ML estimates (not calculations).

| Compound | Symmetry | Case | Method | Remark | Result |
|---|---|---|---|---|---|
| ZrAuGe2 | P4/mmm | - | ML-r2SCAN+rVV10 | - | compression modulus 127 GPa |
| interface of SrZrO3 with NaSb0.75Ta0.25O3 on SrTiO3(001) | - | - | an ML model of a dielectric-dependent hybrid + spin-orbit coupling | this method failed a lab check | valence band offset Ev(SrZrO3) − Ev(NaTa0.25Sb0.75O3) 0.30 eV |
| Mo(110)/NbC(110) | - | - | ML-r2SCAN+rVV10 | this method failed a lab check | W_sep 5.06 J m⁻² |
| Rb2TaMnO4 (011) | P21/m | from the bulk band edges | ML-DFT-HSE06 | - | ionisation energy 2.92 eV |
| La2PtSe | R-3m | - | ML-r2SCAN+rVV10 | - | predicted energy band gap 0.00 eV |
| Li2TeS4 | C2/m | - | ML-GW (G0W0@r2SCAN) | - | predicted energy band gap 1.94 eV |
| Ca5Ni2SnO8 | Pnma | - | ML-DFT-r2SCAN | without LO-TO splitting | highest optical phonon frequency at Γ 637 1/cm |
| two-layer NiI2 (bulk space group 164) | - | - | ML-r2SCAN+rVV10 | this method failed a lab check | work of separation W_sep 0.228 J m⁻² |
| Zr2Al5GeIrAu5 | Cmcm | - | ML-DFT-r2SCAN | - | ΔEf -0.63 eV/atom |
| GdSiSe3 | P-31m | Se vacancy | ML-r2SCAN+rVV10 with HSE06 band edges | further charges may be stable | (+1/0) defect level above the top of the valence band 0.88 eV |
| amorphous SiO2/HfO2 gate stack with 75% Ca–25% Tb oxide dipole layer | - | - | ML-DFT-r2SCAN | a learned potential made the glass; this method failed a lab check; the HfO2 is largely crystalline | ΔVth -0.773 V |
| Y3P5O12 | Pnma | - | ML-DFT-r2SCAN | - | ΔEf -2.67 eV/atom |
| Mg2HgSe3 | Cc | - | ML-DFT-r2SCAN | - | isotopically pure average lattice thermal conductivity at 300 K (r2SCAN, BTE) 1.36 W/(m·K) |
| bcc Al | - | dilute limit of W doping | ML-DFT-r2SCAN | - | heat of solution ΔH_sol from the pure element 0.05 eV |
| Nb(110) on ScN(001) (rock salt structure) | - | - | ML-r2SCAN+rVV10 | this method failed a lab check | W_sep 2.07 J m⁻² |
| CaCuSbSe3 | P21/m | Se antisite on the Ca site | ML-r2SCAN with HSE06 band edges | further charges may be stable | (+1/0) defect level above the top of the valence band 0.23 eV |
| IrN3 | Im-3 | neutral N vacancy, in the nitrogen-rich limit | ML-DFT-r2SCAN | - | E_form 1.51 eV |
| glassy Pb-Ti-Si (23 at.% Ti and 13 at.% Si, balance Pb) | - | - | ML-DFT-r2SCAN | a learned potential made the glass; the modulus is about 15% above a fully relaxed glass's | Young's modulus 39.6 GPa |
| TiHf2O6 | P42/mnm | - | ML-DFT-r2SCAN | - | static relative permittivity 47.8 |
| Sr2ZnSeO6 | Pnma | - | ML-r2SCAN+rVV10, averaged at 300 K | - | average effective mass of holes 1.77 m₀ |
| CaNiF6 | P-1 | - | ML-DFT-r2SCAN | - | compression modulus 36.0 GPa |
| La2ScFeO6 (21-1) | P21/c | - | ML-DFT-r2SCAN | - | ionisation energy 5.25 eV |
| LaAc(AsO4)2 | C2/m | - | ML-DFT-r2SCAN | - | shear elastic modulus 36.4 GPa |
| K2Zn(BrO3)2(NO3)2 | Pnnm | - | ML-DFT-r2SCAN | - | hole mass 10.4 m₀ |